Predictions of a model fitted to DFT for real and hypothetical materials (not calculations)

- V3Ni [Pm-3n], (211)-oriented surface: ML-PBEsol specific surface energy 3.04 J m⁻²
- InGe3Te4 [R-3m], (10-14)-oriented surface: ML-r2SCAN specific surface energy 0.18 J m⁻²
- CeYPdSe3 [Cmcm], (110) surface: ML-r2SCAN specific surface energy 0.61 J m⁻²
- CdGa2Se3 [C2/m], (101)-oriented surface: ML-r²SCAN+rVV10 specific surface energy 0.36 J m⁻²